Estimates from a network trained on simulations for possibly hypothetical materials.

MoB2 [P63/mmc] by ML-DFT-r2SCAN => lattice vibrational free energy at 298 K 77 meV atom⁻¹
strontium tin sulfide (SrSn4S5) [Immm] by ML-r2SCAN+rVV10 => lattice vibrational free energy at 298 K -46 meV atom⁻¹